These calculated values have been blurred a little, so none is exact

When Si(i) in the 0 charge state in zinc-blende AlAs is calculated with approximate HSE06 (remark: At the highest saddle the closed shell isn't the lowest electronic state; If the spin changes on the way, to 2 unpaired electrons, the barrier in r2SCAN could be as low as 0.52 eV), the migration barrier (in all three dimensions) is 0.33 eV. We ran approximate r2SCAN on the -2 state of Ti substituting Ga and migrating via a Ga vacancy in GaN (wurtzite) and found that its energy barrier for diffusion (excluding formation) (within the (0 0 1) plane) is 2.16 eV. We ran approximate HSE06 on Ga on interstitial sites in the +3 charge state in ZrO2 (P21/c) (monoclinic) and found that its long-range migration barrier (within the (1 0 0) plane) is 2.37 eV. When the interstitial Au atom with charge -1 in cubic BN is calculated with approximate r2SCAN, the energy barrier for diffusion (excluding formation) (in all three dimensions) is 5.46 eV. We ran approximate HSE06 on Si migration by the vacancy mechanism in HfO2 (Pca21) (polar orthorhombic, on Hf's site, paired with a vacancy of Hf, charge -4) and found that its migration barrier (along [1 0 0]) is 3.41 eV. We ran approximate r2SCAN on the 0 state of S(O) diffusing via V(O) in ZnO (P63mc) (wurtzite) (remark: In r2SCAN, at the highest saddle, a mostly filled level lies 0.18 eV above the host's conduction edge, so with that method's gap the defect may not hold this charge there) and found that its diffusion barrier (within the (0 0 1) plane) is 2.29 eV. We ran approximate r2SCAN on interstitial fluorine diffusion in SiGe (F-43m) (ordered zinc-blende, charge -1) and found that its migration enthalpy (in all three dimensions) is 1.16 eV. When vanadium migration by the interstitial mechanism in Si2N2O (Cmc21) (orthorhombic, charge +2, unpaired electrons: 3) is calculated with approximate HSE06 hybrid DFT, the migration barrier along [0 0 1] is 0.97 eV.